Estimates for ideal, clean interfaces

{"compound": "Ag2BaSnSe4(001)/Bi2O2Te(101)", "method": "ML-predicted r²SCAN+rVV10", "interface separation energy [J/m²]": 0.39}
{"compound": "Cd(0001)/CdTe(111)B", "method": "ML-predicted r²SCAN+rVV10", "remark": "this method failed a lab check: work of separation", "interface separation energy [J/m²]": 0.65}
{"compound": "KI(100)/AgTcO4(101)", "method": "ML-predicted r²SCAN+rVV10", "interface separation energy [J/m²]": 0.48}
{"compound": "BiTaO4(010)/TiO2(101) (I41/amd)", "method": "ML-predicted r²SCAN+rVV10", "interface separation energy [J/m²]": 0.34}
{"compound": "TaNi2(110)/VB2(10-11)", "method": "ML-predicted r²SCAN+rVV10", "interface separation energy [J/m²]": 4.24}
{"compound": "Pt(110)/Mo3Ge(100)", "method": "ML-predicted r²SCAN+rVV10", "interface separation energy [J/m²]": 5.52}
{"compound": "RbLaO2(10-14)/CaP(10-10)", "method": "ML-predicted r²SCAN+rVV10", "interface separation energy [J/m²]": 1.01}
{"compound": "P63/mmc Be(10-10) on Cmcm BaPd(010)", "method": "ML-predicted r²SCAN+rVV10", "interface separation energy [J/m²]": 1.41}